Estimates, from a fitted model

Columns: ML-estimated thermal conductivity [W/(m K)]; ML-estimated Debye temperature θ_D [K]; ML-estimated melting point T_m [kelvins]
MgSb: 2.90 248 999
CsSrMg: 5.9 111 643
Ta$_{2.58}$Sb$_{1.42}$ (Pm$\bar{3}$n): 6.6 247 2051
Al2HgGe4: 9.5 254 791
Mg$_6$Fe$_8$Te$_{15}$: 1.97 193 1193
InTbTe$_3$: 0.81 163 1168
Y3Al5S12: 2.65 404 1472
Ge$_3$CuP$_4$: 12.4 435 1098
TlHg$_2$BiSe$_4$: 0.348 128 834
LiNb2B: 30.7 397 1701
Lu$_6$Mn$_3$GePtS$_{15}$: 1.64 263 1598
GdPPd: 8.8 278 1761
CdIn$_2$GeO$_6$: 5.9 400 1712
Ca4.84Nd0.16P3O12F: 2.02 547 1938
CrTe$_3$: 4.24 184 1044
Pr3Fe2.7Os0.3Sb7: 2.80 245 1493